Approximate values from a learned model for possibly hypothetical materials

compound & method & remark & result \\
\hline
non-crystalline Zr$_{0.66}$Si$_{0.2}$Hf$_{0.14}$O$_2$ & ML-r2SCAN+rVV10 & a learned potential made the glass & E 124 GPa \\
junction between SrSn$_{0.75}$Ge$_{0.25}$O$_3$ and LaScO$_3$, coherently strained to (001)-oriented BaTiO$_3$ & an ML model of a dielectric-dependent hybrid + SOC & this method failed a lab check & CBO (LaScO$_3$ − SrSn$_{0.75}$Ge$_{0.25}$O$_3$) 2.8 eV \\